| formula | space group | theory | ΔHf [eV/atom] |
|---|---|---|---|
| Mn3 S4 V1 | Pm-3m | ML-r2SCAN+rVV10 | -1.1 |
| O14 Sn11 | C2/m | ML-DFT (r2SCAN) | -1.5 |
| TaNbBi4 | Cm | ML-DFT (r2SCAN) | 0.0 |
| Ir6 Mo1 O36 Sc17 | P1 | ML-rev-vdW-DF2 | -2.9 |
| As1 Bi6 Se1 Th9 | P-43m | ML-DFT (r2SCAN) | -0.9 |
| Mo4 Nb2 Pr1 Sr2 | Pmmm | ML-DFT (r2SCAN) | 0.2 |
| C3 Hf8 N3 Sb2 | P-3m1 | ML-DFT (r2SCAN) | -1.2 |
| YAgF4 | P-6 | ML-HSEsol | -3.3 |